Q: What does ML-HSE06 + SOC give for the junction between CdTe₀.₆₂₅S₀.₃₇₅ and Mg₀.₄₃₇₅Hg₀.₅₆₂₅Te on CdTe(001) (remark: this method failed a lab check)?
A: The electron barrier from CdS₀.₃₇₅Te₀.₆₂₅ into Hg₀.₅₆₂₅Mg₀.₄₃₇₅Te is 0.03 eV.

Task: estimate the ML-HSE06 + SOC result for the junction between Ge and Ge₀.₀₃₁₂₅Si₀.₉₆₈₇₅ on InP(001) (remark: this method failed a lab check).
Answer: electron barrier from Ge into Si₀.₉₆₈₇₅Ge₀.₀₃₁₂₅ -0.40 eV

Task: estimate the ML-HSE06 + SOC result for Si0.15625Ge0.84375/Si0.875Ge0.125 on Si(001) (remark: this method failed a lab check).
Answer: electron barrier from Si₀.₁₅₆₂₅Ge₀.₈₄₃₇₅ into Si₀.₈₇₅Ge₀.₁₂₅ -0.28 eV

Task: estimate the ML-HSE06 + SOC result for the junction between Ge₀.₂₁₈₇₅Si₀.₇₈₁₂₅ and Ga₀.₇₅Al₀.₂₅As on GaAs(110) (remark: this method failed a lab check).
Answer: electron barrier from Si₀.₇₈₁₂₅Ge₀.₂₁₈₇₅ into Al₀.₂₅Ga₀.₇₅As 0.47 eV

Q: What does ML-HSE06 + SOC give for the junction between Ga₀.₃₇₅Al₀.₆₂₅N and ZnO on AlN(101̄0) (remark: this method failed a lab check)?
A: The electron barrier from Al₀.₆₂₅Ga₀.₃₇₅N into ZnO is -1.13 eV.

Q: What does ML-HSE06 + SOC give for AlP/In0.5Al0.5As0.625P0.375 on In0.125Ga0.875P(001) (remark: this method failed a lab check)?
A: The electron barrier from AlP into In₀.₅Al₀.₅As₀.₆₂₅P₀.₃₇₅ is 0.24 eV.

Q: What does ML-HSE06 + SOC give for the junction between In₀.₁₈₇₅Al₀.₂₅Ga₀.₅₆₂₅As and In₀.₄₃₇₅Al₀.₀₆₂₅Ga₀.₅P on GaAs(001) (remark: this method failed a lab check)?
A: The electron barrier from In₀.₁₈₇₅Al₀.₂₅Ga₀.₅₆₂₅As into In₀.₄₃₇₅Al₀.₀₆₂₅Ga₀.₅P is 0.18 eV.

Q: What does ML-HSE06 + SOC give for the junction between Ga₀.₅₆₂₅In₀.₄₃₇₅Sb and In₀.₁₂₅Al₀.₈₇₅As₀.₁₂₅Sb₀.₈₇₅ on GaSb(001) (remark: this method failed a lab check)?
A: The electron barrier from In₀.₄₃₇₅Ga₀.₅₆₂₅Sb into In₀.₁₂₅Al₀.₈₇₅As₀.₁₂₅Sb₀.₈₇₅ is 0.57 eV.

Task: estimate the ML-HSE06 + SOC result for the junction between In₀.₈₁₂₅Al₀.₁₂₅Ga₀.₀₆₂₅As and Al₀.₃₁₂₅In₀.₆₈₇₅As on In₀.₃₇₅Al₀.₆₂₅As(001) (remark: this method failed a lab check).
Answer: electron barrier from In₀.₈₁₂₅Al₀.₁₂₅Ga₀.₀₆₂₅As into In₀.₆₈₇₅Al₀.₃₁₂₅As 0.26 eV

Task: estimate the ML-HSE06 + SOC result for CdS/Al0.75Ga0.25As0.5625Sb0.4375 on InP(001) (remark: this method failed a lab check).
Answer: electron barrier from CdS into Al₀.₇₅Ga₀.₂₅As₀.₅₆₂₅Sb₀.₄₃₇₅ 1.05 eV

Task: estimate the ML-HSE06 + SOC result for the junction between Mg₀.₉₃₇₅Hg₀.₀₆₂₅S and GaP₀.₁₈₇₅As₀.₈₁₂₅ on InP(001) (remark: this method failed a lab check).
Answer: electron barrier from Hg₀.₀₆₂₅Mg₀.₉₃₇₅S into GaAs₀.₈₁₂₅P₀.₁₈₇₅ -0.45 eV

Q: What does ML-HSE06 + SOC give for In0.5Ga0.5As/Al0.625Ga0.375As0.5625Sb0.4375 on InP(110) (remark: this method failed a lab check)?
A: The electron barrier from In₀.₅Ga₀.₅As into Al₀.₆₂₅Ga₀.₃₇₅As₀.₅₆₂₅Sb₀.₄₃₇₅ is 0.97 eV.